compound & theory & remark & result \\
\hline
amorphous Te$_{70}$Si$_{17}$Ge$_{13}$ & ML-HSE06 hybrid DFT & a learned potential made the glass & estimated E$_g$ excluding tail states 1.45 eV \\
amorphous La$_2$O$_3$-SiO$_2$-TiO$_2$ (molar ratio 29.9:58.4:11.7) & ML-r2SCAN meta-GGA & a learned potential made the glass & estimated E$_g$ including tail states 3.79 eV \\
amorphous Se$_{66}$As$_{23}$Ga$_{11}$ & ML-HSE06 hybrid DFT & a learned potential made the glass & estimated E$_g$ excluding tail states 2.04 eV \\
amorphous Al$_2$O$_3$-SiO$_2$-TiO$_2$-Ta$_2$O$_5$ (molar ratio 31.8:50:14.9:3.4) & ML-r2SCAN meta-GGA & a learned potential made the glass & estimated E$_g$ including tail states 3.16 eV \\
amorphous Ge16As17Te67 & ML-HSE06 hybrid DFT & a learned potential made the glass & estimated E$_g$ excluding tail states 1.31 eV \\
amorphous SrO-TiO$_2$-SiO$_2$ (molar ratio 67:19:14) & ML-HSE06 hybrid DFT & a learned potential made the glass & estimated E$_g$ including tail states 4.57 eV \\
amorphous La40Si39Sc21 oxide & ML-HSE06 hybrid DFT & a learned potential made the glass & estimated E$_g$ including tail states 5.63 eV \\
amorphous Si$_{33}$S$_{26}$Ge$_{23}$Te$_{18}$ & ML-HSE06 hybrid DFT & a learned potential made the glass & estimated E$_g$ excluding tail states 1.85 eV \\
amorphous TiO$_2$-doped SiO$_2$ (24 mol% TiO$_2$) & ML-HSE06 hybrid DFT & a learned potential made the glass & estimated E$_g$ including tail states 5.01 eV \\
amorphous Se$_{71}$As$_{29}$ & ML-HSE06 hybrid DFT & a learned potential made the glass & estimated E$_g$ excluding tail states 2.16 eV \\
amorphous Al$_{0.37}$Te$_{0.36}$Ta$_{0.27}$O$_{1.39}$N$_{0.37}$ & ML-HSE06 hybrid DFT & a learned potential made the glass & estimated E$_g$ including tail states 3.27 eV \\
amorphous Si$_{0.51}$Ti$_{0.3}$Al$_{0.19}$O$_{0.99}$N$_{0.61}$ & ML-HSE06 hybrid DFT & a learned potential made the glass & estimated E$_g$ including tail states 3.01 eV \\